Estimates, from a fitted model

# ML-estimated band gap [electron-volts]; ML-estimated Debye temperature [K]
Cs2Hg3(SnS4)2, 2.60 150
Zn2AgYSe4 [I-42m], 1.78 210
monoclinic Tl0.4Ag1.6Zn2S3 [No. 15], 2.01 230
Tm2BeS4, 3.03 290
Sm5Os2O12, 1.13 390
KBr0.01Cl0.99, 8.33 230
Cd6As0.5P0.5S5Br, 2.05 200
O6Sb2Te, 3.40 310
orthorhombic Sn0.2Sb1.8Os [No. 58], 0.19 300
tetragonal HfBr0.08Cl3.92O12 [No. 85], 6.30 240
Ba3Sn0.8Bi2.2Se8, 0.77 190
Ag3P2S11Sb, 2.17 190
TmAgS2, 2.50 220
NaIn0.75Fe0.25O2, 2.71 440
ScSrSi4Sb7, 0.58 250
CoTlO3, 1.04 330